These calculated values have been blurred a little, so none is exact

Calculations on F on the C sublattice adjacent to a single Be atom replacing Si in 4H-SiC with approximate HSE06 yield a binding energy of the neutral pair of 6.04 eV.